Estimates, from a fitted model

Columns: ML-estimated band gap [eV]; ML-estimated atomic volume [Å³ per atom]; ML-estimated thermal conductivity [W/(m K)]; ML-estimated formation enthalpy [eV/atom]
Fe₀.₉₄Si₀.₀₆Se₀.₉₆₃, 0.8 19.36 3.49 -0.38
Sn₂.₄Zn₁.₆As₃, 0.66 24.2 8.8 -0.20
Cs₈P₅, 0.9 39.2 0.67 -0.53
CaPbN₂, 1.3 14.79 8.4 -0.31
AgBSe₂, 2.8 19.10 1.03 -0.17
Pb₀.₄Ca₀.₃Ba₀.₀₆Sr₀.₂₄MoO₄, 3.5 14.34 1.80 -2.3
Nd₂S₀.₉₇Br₀.₀₃O₂, 4.4 18.41 6.2 -3.6
La₃SbF₁₂, 6.1 14.80 1.22 -3.9
Zn₀.₉₈Co₀.₀₂S, 3.6 19.81 12.5 -1.0
Si(SeO₃)₂, 5.8 12.93 4.82 -1.6
BaSn₀.₈₆Fe₀.₁₄O₃, 2.8 13.88 4.57 -2.5
Nd₂ZnGe₁₂H₁₂C₈, 1.9 14.73 3.15 -0.01
Ga₀.₆Al₀.₄As (R3m), 1.9 22.6 12.7 -0.52
Cs₂Mo₃P₄Se₂₀, 1.5 28.6 1.08 -0.42
Al0.9In0.1N (P63mc), 4.9 10.91 19.2 -1.5
Ag₃As₆IO₁₀, 2.8 16.67 0.85 -1.0
Cd₀.₉₄Zn₀.₀₆Te, 1.5 33.0 3.08 -0.51
CsSmS₁.₇₅Te₀.₂₅, 2.9 31.4 1.15 -2.0
PdNCl (R-3m), 1.6 17.87 12.3 -0.06
GeI₃K, 1.8 40.4 0.464 -0.9
Sn₀.₉Ge₀.₁Se, 0.8 26.7 0.90 -0.43
CrAu₃O₄, 1.0 14.26 4.25 -0.71
Cu₇SiSe₅I, 1.8 19.64 0.81 -0.31
Ga2GeS0.95Se0.05, 1.5 22.1 3.37 -0.43